Machine-learning estimates, not calculations

h-BN (space group P63/mmc), Na on B's site next to interstitial N by ML-predicted HSE06 => Eb (Na_B× + N_i• ⇌ (Na_B-N_i)•, positive if bound) 3.67 eV
zinc-blende GaP, H_i–Ti_Ga complex by ML-predicted HSE06 => Eb (Ti_Ga× + H_i• ⇌ (Ti_Ga-H_i)•, positive if bound) 0.4 eV
θ-Al2O3, W_Al–Na_Al complex by ML-estimated HSE06 => Eb (Na_Al′ + W_Al••• ⇌ (Na_Al-W_Al)••, positive if bound) 1.81 eV
zinc-blende SiC, Te_Si–Cl_C complex by ML-estimated HSE06 => Eb (Cl_C••• + Te_Si•• ⇌ (Cl_C-Te_Si)•••••, positive if bound) -3.1 eV
wurtzite AlN (space group P63mc), Li on Al's site next to Mn on Al's site by estimated HSE06 => Eb (neutral defects, positive if bound) 1.6 eV
B1 MgO, Cr_i–S_O complex by ML-estimated HSE06 => Eb (S_O× + Cr_i× ⇌ (S_O-Cr_i)×, positive if bound) 0.42 eV
alpha-GaN, O_N–N_Ga complex by estimated HSE06 => Eb (neutral defects, positive if bound) 2.42 eV
zinc-blende GaAs, Mo_Ga–As_Ga complex by ML-HSE06 => Eb (As_Ga× + Mo_Ga× ⇌ (As_Ga-Mo_Ga)×, positive if bound) 0.34 eV
zinc-blende ZnS, Na_Zn–Be_Zn complex by ML-HSE06 => Eb (Be_Zn× + Na_Zn′ ⇌ (Be_Zn-Na_Zn)′, positive if bound) 0.18 eV
rutile GeO2, Ca_Ge–Al_Ge complex by ML-HSE06 => Eb (neutral defects, positive if bound) 0.98 eV
HfSiO4 (space group I41/amd), Nb on Hf's site next to a vacancy of Hf by estimated HSE06 => Eb (Nb_Hf• + V_Hf′′ ⇌ (Nb_Hf-V_Hf)′, positive if bound) 0.91 eV
monoclinic HfO2 (space group P21/c), Zr_Hf–Na_Hf complex by ML-HSE06 => Eb (Fermi energy at mid-gap, positive if bound) 0.07 eV
beta-Ga2O3, Ti_Ga–Te_O complex by ML-estimated HSE06 => Eb (Te_O•••• + Ti_Ga• ⇌ (Te_O-Ti_Ga)•••••, positive if bound) -0.94 eV
2H-WS2 (space group P63/mmc), Se_S–Re_W complex by estimated HSE06 => Eb (Re_W• + Se_S× ⇌ (Re_W-Se_S)•, positive if bound) -0.11 eV
Ge-I, Mn_i–V_Ge complex by estimated HSE06 => Eb (V_Ge′′′ + Mn_i• ⇌ (V_Ge-Mn_i)′′, positive if bound) 2.58 eV
low quartz (SiO2), Sb_Si–C_Si complex by ML-predicted HSE06 => Eb (C_Si× + Sb_Si′ + e⁻ ⇌ (C_Si-Sb_Si)′′, positive if bound) 1.76 eV